ML estimates for real and hypothetical materials (not calculations).

crystal  symmetry  case  functional  remark  result
Be3Sn  Pm-3m  Sn and Be on each other's sites, charge: 0  ML-r2SCAN  -  energy to exchange two nearby atoms 0.98 eV
Ba(110) on YAlO3(010) (orthorhombic perovskite structure)  -  -  ML-r2SCAN+rVV10 with HSE06 band edges  -  electron barrier 2.85 eV
a-HfO2 with a crystalline TiBaN2 overlayer, with 7 O/nm² at the interface  -  -  ML-r2SCAN  a learned potential made the glass; this method failed a lab check  effective work function 4.09 eV
cubic Cd3MgO4  P-43m  interstitial hydrogen (H(i))  ML-HSE06  further charges may be stable  transition level above valence band (+1/0) 1.82 eV
monoclinic C12H6N2S4  P21/c  -  ML-r2SCAN+rVV10  -  formation energy 0.15 eV/atom
cubic YZn(110) on a cubic RbF(100) substrate  -  -  ML-r2SCAN+rVV10  this method failed a lab check  work of separation 0.60 J/m²
tetragonal BeZnLi4O4  I-42m  -  ML-HSE06  -  formation energy -2.01 eV/atom
NiZn contact on 3C-SiC(110)  -  -  ML-r2SCAN with HSE06 band edges  this method failed a lab check  electron barrier 0.66 eV
amorphous Ge29Sb3Te57S11  -  -  ML-r2SCAN+rVV10  a learned potential made the glass  density 5.11 g/cm³
amorphous As47Y29Si24 oxide  -  -  an ML model of a learned potential  -  density 3.80 g/cm³
monolayer BiOI on Pt(111)  -  -  ML-r2SCAN+rVV10 with HSE06 band edges  this method failed a lab check  electron barrier -0.13 eV
Zr20In6Ag4N5  R-3m  -  ML-r2SCAN  -  bulk modulus 126 GPa
cubic Ni(111)/tetragonal AuI(001) stack  -  -  ML-r2SCAN+rVV10 with HSE06 band edges  this method failed a lab check  electron barrier 1.38 eV
MoRu3  P-6m2  Mo and Ru on each other's sites, charge: 0  ML-r2SCAN  -  energy to exchange two nearby atoms -0.30 eV
amorphous Hf0.7N0.3O2.15 on 4H-SiC  -  -  ML-r2SCAN with hybrid band edges  a learned potential made the glass; this method failed a lab check  electron barrier 0.62 eV
Ba2CdGeS4  I-42m  -  ML-HSE06  -  estimated band gap 1.93 eV